Surrogate-model predictions

- TaC(100) on CoSn(0001): ML-r2SCAN+rVV10 work of separation 3.02 J/m²
- Ta(110) on SiO2(101) [I-42d]: ML-r2SCAN+rVV10 (remark: this method failed a lab check: work of separation) work of separation 2.67 J/m²
- NbSb2(001) on Mg3Sb2(10-11): ML-r2SCAN+rVV10 (remark: this method failed a lab check: work of separation) work of separation 1.31 J/m²
- Pnma Cr3C2(001) on Pm-3m Na3OCl(100): ML-r2SCAN+rVV10 (remark: this method failed a lab check: work of separation) work of separation 1.66 J/m²
- Ta(110) on a MoO2(−101) substrate: ML-r2SCAN+rVV10 (remark: this method has passed no lab check, and failed one on pairs that react) work of separation 3.95 J/m²
- R-3c AlF3(0001) on P42/mnm ZnF2(101): ML-r2SCAN+rVV10 work of separation 1.27 J/m²
- LaB6(111) on Na(110): ML-r2SCAN+rVV10 work of separation 0.94 J/m²
- Pd3S(001) on SrSe(100): ML-r2SCAN+rVV10 (remark: this method failed a lab check: work of separation) work of separation 1.36 J/m²
- Cmcm NbB(111) on R3m MoS2(0001): ML-r2SCAN+rVV10 (remark: this method failed a lab check: work of separation) work of separation 1.05 J/m²
- Be(0001) on GaO2H(100): ML-r2SCAN+rVV10 (remark: this method failed a lab check: work of separation) work of separation 0.45 J/m²
- BaSnF6(10-10) on CaO(100): ML-r2SCAN+rVV10 work of separation 0.45 J/m²
- Pm-3m FeNi3(110) on R-3m B(10-11): ML-r2SCAN+rVV10 (remark: this method failed a lab check: work of separation) work of separation 4.04 J/m²
- Ti2GaC(0001) on LuRh2(111): ML-r2SCAN+rVV10 work of separation 5.34 J/m²
- Fm-3m Th(111) on Pm-3m RuAl(100): ML-r2SCAN+rVV10 work of separation 5.44 J/m²
- I4/mmm ZrAl3(101) on F-43m GaAs(110): ML-r2SCAN+rVV10 (remark: this method failed a lab check: work of separation) work of separation 1.77 J/m²
- NaScO2(10-14) on LuNbO4(110): ML-r2SCAN+rVV10 work of separation 1.1 J/m²
- F-43m ZnSe(110) on Fm-3m Ar(100): ML-r2SCAN+rVV10 work of separation 0.13 J/m²
- Pb(100) on LiPb(10-11): ML-r2SCAN+rVV10 work of separation 1.06 J/m²
- Sb(0001) on an Al-ended AlB2(0001) substrate: ML-r2SCAN+rVV10 (remark: this method has passed no lab check, and failed one on pairs that react) work of separation 0.58 J/m²
- SrO(100) on ZrSe3(101): ML-r2SCAN+rVV10 work of separation 0.42 J/m²
- Nb2Se(001) on AuSn(10-11): ML-r2SCAN+rVV10 work of separation 1.08 J/m²
- Re(0001) on Sb2TeSe2(0001): ML-r2SCAN+rVV10 (remark: this method failed a lab check: work of separation) work of separation 1.47 J/m²
- LaH2(111) on CuAu3(100): ML-r2SCAN+rVV10 work of separation 2.37 J/m²
- ZnTiO3(0001) on Li3As(10-10): ML-r2SCAN+rVV10 work of separation 1.43 J/m²